ML estimates (not calculations):

[ML-r²SCAN+U] Li3Fe(O2)3 (P6322): net magnetic moment μ = 0.000 μ_B/atom
[ML-DFT (r2SCAN)] SrCaSi4 (Immm): vt = 3.42 km s⁻¹